Machine-learning estimates, not calculations

I4/mmm VNi₃ (112) on an I4/mcm Hf₂Si (101) substrate; surrogate r2SCAN+rVV10; W_sep 4.35 J/m2
I4/mcm Ni₂B (101) on a C2/c Nb₂O₅ (001) substrate; surrogate r2SCAN+rVV10 (remark: this method failed a lab check: work of separation); W_sep 1.46 J/m2
Cmcm Fe3Al2Si4(001) on Pnma MoGe2(001); surrogate r2SCAN+rVV10; W_sep 3.96 J/m2
I4/mcm W₂B (211) on a Pm3̄m Ti₃InN (100) substrate; surrogate r2SCAN+rVV10; W_sep 4.35 J/m2
Pnma SnSe (100) on a R3̄m RbHoSe₂ (101̄1) substrate; surrogate r2SCAN+rVV10; W_sep 0.31 J/m2
P4/nmm TaMoN(001) on P21/m HfTe3(001); surrogate r2SCAN+rVV10; W_sep 1.4 J/m2
I4/mcm Zr₂Si (211) on a Pm3̄m TiTc (100) substrate; surrogate r2SCAN+rVV10; W_sep 5.07 J/m2
Cmcm ZrGe₂ (001) on a Pm3̄m TmMg (100) substrate; surrogate r2SCAN+rVV10; W_sep 2.69 J/m2